Estimates for ideal, clean interfaces

When SrPd₂(111) (Fd-3m) on top of TiSb₂(112) (I4/mcm) is calculated with surrogate r²SCAN+rVV10, the ideal work of separation (W_sep) is 2.3 J/m^2.